Task: estimate the ML-r2SCAN result for Ag2Mg2O5Si (P21).
Answer: ΔH_f -2.1 eV/atom